## CrO3 [Ama2], Cr vacancy
ML-r2SCAN+rVV10 with HSE06 band edges results
remark: further charges may be stable
transition level above valence band (+1/0): 1.30 eV

## ErBi2O4Cl [P4/mmm], Zr on Er's site
ML-hybrid DFT (HSE06) results
remark: further charges may be stable; 4f levels left out
transition level above valence band (+1/0): 2.45 eV

## α-BaSn(PO4)2, O self-interstitial
ML-hybrid DFT (HSE06) results
remark: further charges may be stable
transition level above valence band (+1/0): 1.80 eV

## HfTeS4 [P2/m], S vacancy
ML-hybrid DFT (HSE06) results
remark: further charges may be stable
transition level above valence band (+1/0): 0.76 eV

## CsScZnAs6Se2S16 [Cm], S vacancy
ML-hybrid DFT (HSE06) results
remark: further charges may be stable
transition level above valence band (+1/0): 0.74 eV

## ZnCd3S4 [P-43m], interstitial S
ML-hybrid DFT (HSE06) results
remark: further charges may be stable
transition level above valence band (+1/0): 0.57 eV

## Li3HoP2 [P-3m1], P-on-Li antisite
ML-hybrid DFT (HSE06) results
remark: further charges may be stable; 4f levels left out
transition level above valence band (+1/0): 0.44 eV

## LaCuOS [P4/nmm], Si incorporated on the La sublattice
ML-DD-RSH-CAM results
remark: further charges may be stable
transition level above valence band (+1/0): 1.74 eV

## Sr3Si8P14 [P21/c], P vacancy
ML-DD-RSH-CAM results
remark: further charges may be stable
transition level above valence band (+1/0): 0.92 eV

## CdS [P63mc], Mn incorporated on the Cd sublattice
ML-DD-RSH-CAM results
remark: further charges may be stable
transition level above valence band (+1/0): 0.27 eV

## BeSiAsP [I212121], Nb incorporated on the Si sublattice
ML-DD-RSH-CAM results
remark: further charges may be stable
transition level above valence band (+1/0): 0.38 eV

## HgAl4Sb4Te [R3m], Sb vacancy
ML-DD-RSH-CAM results
remark: further charges may be stable
transition level above valence band (+1/0): 0.49 eV

## CaGa2O4 [P21/m], O vacancy
ML-hybrid DFT (HSE06) results
remark: further charges may be stable
transition level above valence band (+1/0): 3.39 eV

## Rb7BaSbTe3 [Immm], Sb on Ba's site
ML-hybrid DFT (HSE06) results
remark: further charges may be stable
transition level above valence band (+1/0): 0.53 eV

## ordered Ga0.5Al0.5As [I-42d], Mg incorporated on the Al sublattice
ML-r2SCAN with HSE06 band edges results
remark: further charges may be stable
transition level above valence band (+1/0): 0.01 eV

## Pd3Se2S8 [P-3m1], P on S's site
ML-r2SCAN+rVV10 with HSE06 band edges results
remark: further charges may be stable
transition level above valence band (+1/0): 0.43 eV

## SrLu4ZnO8 [Pnma], Zr on Zn's site
ML-r2SCAN with HSE06 band edges results
remark: further charges may be stable
transition level above valence band (+1/0): 4.38 eV

## Lu6WO12 [R-3], W-on-Lu antisite
ML-hybrid DFT (HSE06) results
remark: further charges may be stable
transition level above valence band (+1/0): 3.57 eV

## ordered Mg0.5Zn0.5Se [R3m], Cr incorporated on the Zn sublattice
ML-r2SCAN+rVV10 with HSE06 band edges results
remark: further charges may be stable
transition level above valence band (+1/0): 0.82 eV

## MgCd2Se2S [Cmc21], In incorporated on the Cd sublattice
ML-r2SCAN+rVV10 with HSE06 band edges results
remark: further charges may be stable
transition level above valence band (+1/0): 2.42 eV

## KGaP2S7 [Fd-3m], S on P's site
ML-hybrid DFT (HSE06) results
remark: further charges may be stable
transition level above valence band (+1/0): 1.37 eV

## CuBSe2 [Pna21], Fe on Cu's site
ML-r2SCAN with HSE06 band edges results
remark: further charges may be stable
transition level above valence band (+1/0): 0.90 eV

## ZnBeSi2N4 [I-4], Li incorporated on the Zn sublattice
ML-r2SCAN with HSE06 band edges results
remark: further charges may be stable
transition level above valence band (+1/0): 0.50 eV

## ZnInGaO4 [R3m], F on O's site
ML-r2SCAN with HSE06 band edges results
remark: further charges may be stable
transition level above valence band (+1/0): 3.02 eV